{"formula": "CsLi2CrO4", "sg": "Fmm2", "xc": "ML-r2SCAN+U", "hole mass [m_e]": 11.7}
{"formula": "lithium iron(II) chloride", "sg": "Cmmm, No. 65", "xc": "ML-r2SCAN+U", "remark": "without LO-TO splitting", "top optical phonon [cm-1]": 328}
{"formula": "Bi2TeS2", "sg": "R3m, No. 160", "case": "Ge_Bi", "xc": "ML-r2SCAN+rVV10 with HSE06 band edges", "remark": "further charges may be stable", "transition level above valence band (0/-1) [eV]": 0.35}
{"formula": "PbGe0.75Zr0.25O3/AgNb0.75Ta0.25O3 interface grown on NdGaO3(001)", "xc": "an ML model of a dielectric-dependent hybrid + spin-orbit coupling", "remark": "this method failed a lab check", "hole barrier from the first layer into the second [eV]": -0.13}